Properties predicted by machine learning for materials that may not exist:

Calculations on NaGa(SiO3)(OH)2 (Imma, orthorhombic) (300 K) with ML-r2SCAN meta-GGA yield a median heat-carrier lifetime of 6 ps.
With ML-r2SCAN+rVV10, we obtain for Sc2Te7S6 (P6_3cm, hexagonal) (300 K) a median heat-carrier lifetime of 10 ps.
Calculations on calcium platinum hydride (Ca2PtH4) (Pmmn, orthorhombic) (300 K) with ML-r2SCAN meta-GGA yield a median heat-carrier lifetime of 10 ps.
Calculations on K3Gd(CO3)3 (Ama2) (at 300 K) with ML-r2SCAN meta-GGA yield a median heat-carrier lifetime of 2.2 ps.
Calculations on aluminum cadmium tin selenide (Al6Cd3Sn2Se16) (Pbam, orthorhombic) (300 K) with ML-r2SCAN meta-GGA yield a median heat-carrier lifetime of 32 ps.
With ML-r2SCAN+U, we obtain for Mg3MnTiO7 (I4mm) (at 300 K) a median heat-carrier lifetime of 9 ps.
With ML-r2SCAN+rVV10, we obtain for ordered AgGaTe1.5Se0.5 (C2, monoclinic) (300 K) a median heat-carrier lifetime of 12 ps.
With ML-r2SCAN+U, we obtain for barium copper manganese oxide (BaCuMnO4) (I4mm, tetragonal) (300 K) a median heat-carrier lifetime of 5 ps.